To the reader: each result here is what a machine-learned model estimates the named functional would give, not a calculation or measurement. Some random noise has been added.

The work of separation (relaxed, with the impurity staying on whichever surface gives the lower energy) for Sr-terminated SrHfO3 (010) coated with Ir (111), with a sheet density of 4.0e14 S atoms per cm² at the boundary (remark: not checked against measurements), according to ML-r2SCAN meta-GGA, is 0.2 J m-2.
Question: For a film of Re (0001) on YVO4 (100) with Al at a dose of 5.6e14 cm^-2 at the interface (remark: this method failed a lab check: a work of adhesion's change between two substrates), what is the relaxed separation work in ML-r²SCAN+rVV10? Answer: 1.1 J m-2.
This section concerns the Al3Sc (111)/C54-type TiSi2 (111) junction incorporating F impurities at 1.3e15 cm⁻² (remark: this method has passed no lab check, and failed one on pairs that react), whose relaxed work of separation (cost per unit area of detaching the film, with the impurity on the more favourable face) in ML-r²SCAN+rVV10 is 0.6 J m-2.
Going by ML-r²SCAN+rVV10, the work of adhesion (energy per area to part the interface into relaxed surfaces, leaving the impurity where the energy is lower) for Pd (001) on W-terminated W2B (001) with N at a dose of 6.5e14 cm^-2 between them (remark: this method has passed no lab check, and failed one on pairs that react) should be 3.24 J m-2.
